# A fitted model's guesses for materials that may not exist (not first-principles results)

Within ML-r2SCAN, Be2CdSiTe2S2 in P21/m (at 300 K) is found to have an isochoric heat capacity of 1.53 MJ/(m³ K).